Machine-learning estimates, not calculations

HfZrO4 in Pc, Cd_Hf-H_i complex, an ordered alloy
functional: ML-estimated HSE06
defect-pair binding energy for Cd_Hf(0) + H_i(+1) → Cd_Hf–H_i(+1): 0.45 eV

wurtzite GaN, Ag on Ga's site next to interstitial Na
functional: ML-HSE06
remark: shallow levels aren't counted
+1/0 thermodynamic level below the CBM: 2.76 eV

zinc-blende BAs, N replacing an As atom next to Si in place of one B atom
functional: surrogate HSE06
stabilization energy of the pair in N_As(-1) + Si_B(+1) → N_As–Si_B(0): 1.36 eV

zinc-blende GaSb, complex of Mn replacing a Ga atom and a Na atom occupying a Ga site
functional: ML-HSE06
remark: shallow levels aren't counted
ε(0/-1) − E_V: 0.11 eV